Surrogate-model predictions for real and hypothetical materials:

ML-r²SCAN run on ZrO2 with a PdZr metal gate, interfacial oxygen 4.5 nm⁻² (remark: a learned potential made the glass) finished: ideal work of separation with unrelaxed surfaces = 4.1 J/m2